Estimates for ideal, clean interfaces

Calculations on Fm$\bar{3}$m TiN(100) deposited on R$\bar{3}$m KSmS$_2$(10$\bar{1}$1) with estimated r2SCAN+rVV10 (remark: this method failed a lab check: work of separation) yield a work of separation of 0.4 J/m2.
With estimated r2SCAN+rVV10, we obtain for Fm$\bar{3}$m Ir(110) deposited on P4mm BaTiO$_3$(100) (remark: this method failed a lab check: work of separation) a work of separation of 2.23 J/m2.
With estimated r2SCAN+rVV10, we obtain for Fm-3m ScAs(100) on Fm-3m Au(100) a work of separation of 1.7 J/m2.
Calculations on Sc(0001) in contact with KCl(001) with estimated r2SCAN+rVV10 (remark: this method failed a lab check: a work of adhesion's change between two substrates) yield a work of separation of 0.47 J/m2.
Calculations on Pnma GdGaO$_3$(100) deposited on P2$_1$/m HfSe$_3$(001) with estimated r2SCAN+rVV10 yield a work of separation of 0.65 J/m2.
Calculations on Fm$\bar{3}$m Ac(110) deposited on I4/mcm Ir$_3$Si(110) with estimated r2SCAN+rVV10 yield a work of separation of 4.06 J/m2.
With estimated r2SCAN+rVV10, we obtain for Pm$\bar{3}$m VIr$_3$(110) deposited on P$\bar{6}$m2 MoP(10$\bar{1}$0) a work of separation of 4.14 J/m2.
With estimated r2SCAN+rVV10, we obtain for P63/mmc NiAs(10-11) on Pbam Y4C5(100) a work of separation of 2.14 J/m2.
With estimated r2SCAN+rVV10, we obtain for Pbam Ru$_5$Si$_3$(110) deposited on Pm$\bar{3}$m TiIr$_3$(110) a work of separation of 5.6 J/m2.
Calculations on I4/mmm Gd$_2$BiO$_2$(001) deposited on Pm$\bar{3}$n Nb$_3$Au(100) with estimated r2SCAN+rVV10 yield a work of separation of 3 J/m2.
With estimated r2SCAN+rVV10, we obtain for C2/c Cu6Sn5(001) on Pmc21 AlGaN2(110) [wurtzite (10-10)] (remark: this method failed a lab check: work of separation) a work of separation of 1.52 J/m2.
Calculations on Cmcm ZrSi(001) deposited on P6$_3$/mmc InGaO$_3$(0001) with estimated r2SCAN+rVV10 (remark: this method failed a lab check: work of separation) yield a work of separation of 1.78 J/m2.
With estimated r2SCAN+rVV10, we obtain for P6$_3$/mmc Zr(10$\bar{1}$0) deposited on I$\bar{4}$ InPS$_4$(100) (remark: this method failed a lab check: work of separation) a work of separation of 3.12 J/m2.
Calculations on Pm$\bar{3}$m CoGa(111) deposited on Pm$\bar{3}$m NdCd(100) with estimated r2SCAN+rVV10 yield a work of separation of 3.75 J/m2.
With estimated r2SCAN+rVV10, we obtain for Pm$\bar{3}$m HfIr$_3$(100) deposited on F$\bar{4}$3m ZnSe(110) (remark: this method failed a lab check: work of separation) a work of separation of 2.21 J/m2.
With estimated r2SCAN+rVV10, we obtain for Fm-3m NaCl(110) on I41/amd TiO2(112) a work of separation of 0.32 J/m2.
With estimated r2SCAN+rVV10, we obtain for I4/mmm La$_2$O$_2$Te(103) deposited on Pn$\bar{3}$m Cu$_2$O(110) a work of separation of 1.6 J/m2.
With estimated r2SCAN+rVV10, we obtain for P6/mmm LaGa2(10-12) on Cmcm YSi(010) a work of separation of 1.59 J/m2.
Calculations on Pnma CoB(110) deposited on Fm$\bar{3}$m Fe$_3$Al(100) with estimated r2SCAN+rVV10 yield a work of separation of 4.97 J/m2.
Calculations on Pm$\bar{3}$m RuAl(100) deposited on P6/mmm TaB$_2$(10$\bar{1}$2) with estimated r2SCAN+rVV10 yield a work of separation of 5.07 J/m2.
With estimated r2SCAN+rVV10, we obtain for Pnma NiSi(011) deposited on Pm$\bar{3}$n Mo$_3$Ge(100) a work of separation of 4.11 J/m2.
Calculations on P6/mmm VB$_2$(10$\bar{1}$2) deposited on C2/m TaAs$_2$(20$\bar{1}$) with estimated r2SCAN+rVV10 yield a work of separation of 3.03 J/m2.
Calculations on I4/mcm Zr$_2$Ni(110) deposited on Fd$\bar{3}$m YRh$_2$(111) with estimated r2SCAN+rVV10 yield a work of separation of 4.62 J/m2.
Calculations on Pm$\bar{3}$m LaMg(100) deposited on I4/m Hf$_5$Te$_4$(100) with estimated r2SCAN+rVV10 yield a work of separation of 1.06 J/m2.
With estimated r2SCAN+rVV10, we obtain for tetragonal PdHg(110) on a rhombohedral LiCoO₂(10-14) substrate (remark: this method failed a lab check: work of separation) a work of separation of 0.93 J/m2.
Calculations on P6$_3$/mmc Ta$_2$GaC(0001) deposited on P$\bar{6}$m2 MoP(0001) with estimated r2SCAN+rVV10 yield a work of separation of 6.35 J/m2.
Calculations on P4/mmm TiAl(101) on Pm-3m HoRh(111) with estimated r2SCAN+rVV10 yield a work of separation of 3.46 J/m2.
With estimated r2SCAN+rVV10, we obtain for C2/m TiO(20$\bar{1}$) deposited on P$\bar{3}$m1 Sc$_2$C(0001) a work of separation of 1.98 J/m2.
With estimated r2SCAN+rVV10, we obtain for W(110) in contact with corundum-structured In$_2$O$_3$(11$\bar{2}$0) (remark: this method failed a lab check: a work of adhesion's change between two substrates) a work of separation of 3.2 J/m2.
Calculations on Pbcn V$_2$C(010) deposited on I4/mmm TiGa$_3$(101) with estimated r2SCAN+rVV10 yield a work of separation of 4.14 J/m2.
Calculations on P-6m2 NbN(10-10) on I4/mmm NbPd3(101) with estimated r2SCAN+rVV10 yield a work of separation of 3.54 J/m2.
With estimated r2SCAN+rVV10, we obtain for Fm$\bar{3}$m VH$_2$(111) deposited on Fm$\bar{3}$m Ir$_2$P(111) a work of separation of 2.82 J/m2.